{"compound": "interface of In0.125Al0.375Ga0.5N with AlxGa1−xN (x = 0.5625), strained to GaN (10−10)", "method": "ML-HSE06 with spin–orbit coupling", "remark": "this method failed a lab check", "conduction band offset of the second layer with respect to the first layer [eV]": 0.53}
{"compound": "interface of ZnxCd1−xSe (x = 0.1875) with MgTe, strained to GaSb (110)", "method": "ML-HSE06 with spin–orbit coupling", "remark": "this method failed a lab check", "conduction band offset of the second layer with respect to the first layer [eV]": 1.68}
{"compound": "interface of GaSb with In0.625Ga0.375As0.8125Sb0.1875, strained to In0.75Al0.25As (001)", "method": "ML-HSE06 with spin–orbit coupling", "remark": "this method failed a lab check", "conduction band offset of the second layer with respect to the first layer [eV]": -0.89}
{"compound": "interface of InAs with AlxGa1−xAs (x = 0.8125), strained to GaAs (001)", "method": "ML-HSE06 with spin–orbit coupling", "remark": "this method failed a lab check", "conduction band offset of the second layer with respect to the first layer [eV]": 0.86}
{"compound": "interface of Zn0.6875Cd0.3125S0.3125Se0.6875 with Zn0.8125Mg0.1875S0.1875Se0.8125, strained to Ge (110)", "method": "ML-HSE06 with spin–orbit coupling", "remark": "this method failed a lab check", "conduction band offset of the second layer with respect to the first layer [eV]": 0.33}
{"compound": "interface of GaP1−xSbx (x = 0.6875) with In0.5Al0.0625Ga0.4375As, strained to InP (001)", "method": "ML-HSE06 with spin–orbit coupling", "remark": "this method failed a lab check", "conduction band offset of the second layer with respect to the first layer [eV]": -0.63}
{"compound": "In0.125Ga0.875As/In0.6875Ga0.3125As on GaAs(001)", "method": "ML-HSE06 with spin–orbit coupling", "remark": "this method failed a lab check", "conduction band offset of the second layer with respect to the first layer [eV]": -0.36}
{"compound": "interface of CdS1−xSex (x = 0.6875) with MgS1−xTex (x = 0.375), strained to AlP (001)", "method": "ML-HSE06 with spin–orbit coupling", "remark": "this method failed a lab check", "conduction band offset of the second layer with respect to the first layer [eV]": 1.02}
{"compound": "interface of InxAl1−xAs (x = 0.4375) with InxAl1−xAs (x = 0.5), strained to InP (001)", "method": "ML-HSE06 with spin–orbit coupling", "remark": "this method failed a lab check", "conduction band offset of the second layer with respect to the first layer [eV]": -0.08}
{"compound": "interface of Si0.3125Ge0.65625Sn0.03125 with Si1−xGex (x = 0.25), strained to Si0.875Ge0.125 (001)", "method": "ML-HSE06 with spin–orbit coupling", "remark": "this method failed a lab check", "conduction band offset of the second layer with respect to the first layer [eV]": -0.15}
{"compound": "interface of GaAs1−xSbx (x = 0.9375) with In0.75Al0.25As0.9375P0.0625, strained to GaAs (110)", "method": "ML-HSE06 with spin–orbit coupling", "remark": "this method failed a lab check", "conduction band offset of the second layer with respect to the first layer [eV]": -0.17}
{"compound": "interface of Al0.3125Ga0.6875As0.3125P0.6875 with GaAs1−xPx (x = 0.5625), strained to GaAs (001)", "method": "ML-HSE06 with spin–orbit coupling", "remark": "this method failed a lab check", "conduction band offset of the second layer with respect to the first layer [eV]": 0.15}
{"compound": "interface of In0.0625Al0.5Ga0.4375As with ZnS, strained to ZnSe (001)", "method": "ML-HSE06 with spin–orbit coupling", "remark": "this method failed a lab check", "conduction band offset of the second layer with respect to the first layer [eV]": -0.25}
{"compound": "interface of InxGa1−xAs (x = 0.625) with InxGa1−xAs (x = 0.6875), strained to AlSb (110)", "method": "ML-HSE06 with spin–orbit coupling", "remark": "this method failed a lab check", "conduction band offset of the second layer with respect to the first layer [eV]": 0.00}
{"compound": "interface of In0.875Ga0.125As0.25P0.75 with Hg0.125Mg0.875S0.625Te0.375, strained to InAs0.4375P0.5625 (001)", "method": "ML-HSE06 with spin–orbit coupling", "remark": "this method failed a lab check", "conduction band offset of the second layer with respect to the first layer [eV]": 0.68}
{"compound": "interface of Si1−xGex (x = 0.4375) with Sn, strained to Si0.65625Ge0.34375 (001)", "method": "ML-HSE06 with spin–orbit coupling", "remark": "this method failed a lab check", "conduction band offset of the second layer with respect to the first layer [eV]": 0.04}
{"compound": "interface of Cd0.625Mg0.375S0.1875Se0.8125 with InxAl1−xAs (x = 0.5625), strained to InP (110)", "method": "ML-HSE06 with spin–orbit coupling", "remark": "this method failed a lab check", "conduction band offset of the second layer with respect to the first layer [eV]": 0.18}
{"compound": "interface of ZnS0.25Se0.375Te0.375 with CdxMg1−xSe (x = 0.0625), strained to In0.5625Ga0.4375As (001)", "method": "ML-HSE06 with spin–orbit coupling", "remark": "this method failed a lab check", "conduction band offset of the second layer with respect to the first layer [eV]": 0.24}
{"compound": "interface of In0.75Ga0.25As0.5625P0.4375 with CdS, strained to Si0.34375Ge0.65625 (001)", "method": "ML-HSE06 with spin–orbit coupling", "remark": "this method failed a lab check", "conduction band offset of the second layer with respect to the first layer [eV]": -0.22}
{"compound": "Al0.6875Ga0.3125As0.1875Sb0.8125/GaSb on InAs(001)", "method": "ML-HSE06 with spin–orbit coupling", "remark": "this method failed a lab check", "conduction band offset of the second layer with respect to the first layer [eV]": -0.36}
{"compound": "interface of In0.6875Ga0.3125As0.5625P0.4375 with In0.0625Al0.9375As0.5625Sb0.4375, strained to In0.15Ga0.85As (001)", "method": "ML-HSE06 with spin–orbit coupling", "remark": "this method failed a lab check", "conduction band offset of the second layer with respect to the first layer [eV]": 0.52}
{"compound": "interface of CdTe with Hg0.0625Cd0.4375Mg0.5Te, strained to Zn0.0625Mg0.9375Te (001)", "method": "ML-HSE06 with spin–orbit coupling", "remark": "this method failed a lab check", "conduction band offset of the second layer with respect to the first layer [eV]": 0.37}
{"compound": "interface of ZnxCd1−xSe (x = 0.4375) with CdxMg1−xS (x = 0.0625), strained to Ge (110)", "method": "ML-HSE06 with spin–orbit coupling", "remark": "this method failed a lab check", "conduction band offset of the second layer with respect to the first layer [eV]": 0.99}
{"compound": "interface of InxAl1−xAs (x = 0.625) with In0.6875Al0.3125As0.625P0.375, strained to InP (001)", "method": "ML-HSE06 with spin–orbit coupling", "remark": "this method failed a lab check", "conduction band offset of the second layer with respect to the first layer [eV]": 0.08}
{"compound": "interface of AlAs1−xSbx (x = 0.9375) with InAs1−xSbx (x = 0.125), strained to GaSb (110)", "method": "ML-HSE06 with spin–orbit coupling", "remark": "this method failed a lab check", "conduction band offset of the second layer with respect to the first layer [eV]": -1.38}
{"compound": "interface of In0.625Ga0.375As0.0625P0.9375 with In0.25Al0.5Ga0.25As0.0625P0.9375, strained to GaAs (110)", "method": "ML-HSE06 with spin–orbit coupling", "remark": "this method failed a lab check", "conduction band offset of the second layer with respect to the first layer [eV]": 0.13}
{"compound": "interface of In0.1875Al0.125Ga0.6875N with In0.0625Al0.375Ga0.5625N, strained to GaN (0001)", "method": "ML-HSE06 with spin–orbit coupling", "remark": "this method failed a lab check", "conduction band offset of the second layer with respect to the first layer [eV]": 0.61}
{"compound": "interface of Cd0.3125Mg0.6875S0.625Te0.375 with Al0.125Ga0.875As0.9375P0.0625, strained to InP (001)", "method": "ML-HSE06 with spin–orbit coupling", "remark": "this method failed a lab check", "conduction band offset of the second layer with respect to the first layer [eV]": -0.38}
{"compound": "Hg0.5625Zn0.4375S/Hg0.5Mg0.5S0.875Se0.125 on InP(001)", "method": "ML-HSE06 with spin–orbit coupling", "remark": "this method failed a lab check", "conduction band offset of the second layer with respect to the first layer [eV]": 0.32}
{"compound": "interface of InxGa1−xAs (x = 0.3125) with Ge, strained to Al0.4375Ga0.5625As (001)", "method": "ML-HSE06 with spin–orbit coupling", "remark": "this method failed a lab check", "conduction band offset of the second layer with respect to the first layer [eV]": 0.27}
{"compound": "interface of In0.25Al0.1875Ga0.5625As0.1875P0.8125 with Si1−xGex (x = 0.75), strained to In0.1875Al0.8125P (001)", "method": "ML-HSE06 with spin–orbit coupling", "remark": "this method failed a lab check", "conduction band offset of the second layer with respect to the first layer [eV]": -0.20}
{"compound": "interface of In0.75Ga0.25As0.1875P0.8125 with InSb, strained to AlP0.6875Sb0.3125 (001)", "method": "ML-HSE06 with spin–orbit coupling", "remark": "this method failed a lab check", "conduction band offset of the second layer with respect to the first layer [eV]": -0.16}